trigonal CIn4N6OW2 in P3_1 was studied in ML-r²SCAN, where its ΔHf equals -0.33 eV atom⁻¹. orthorhombic Ca2MgS3 in Cmc2_1 was studied in ML-r2SCAN and r2SCAN+rVV10, where its high-frequency dielectric constant equals 3.97. Within ML-HSE06 on a learned potential's paths, migration of the Al vacancy in orthorhombic Al3NbO7 in C222_1 (ion charge: 3, path: the easiest) is found to have a barrier height for migration of 1.65 eV. Within ML-r2SCAN+rVV10, the vanadium disulfide/1L tin disulfide junction is found to have an energy per unit area to separate the interface into unrelaxed slabs of 0.24 J/m^2. A neutral Rh monovacancy (V_Rh) in rhombohedral CaRh3 in R-3m (Rh-rich) was studied in ML-r²SCAN, where its formation energy equals 0.98 eV. Within ML-HSE06, orthorhombic NbRh2Sb2Y in Pmc2_1 is found to have a predicted energy gap of 0.27 eV. Within ML-r²SCAN, a-Fe0.76Zr0.11Si0.04Te0.09 (remark: a learned potential made the glass) is found to have a density ρ of 7.33 g/cc. Within ML-r²SCAN, a silver contact to Ga2AsP(001) is found to have a specific interfacial energy of 0.97 J/m^2.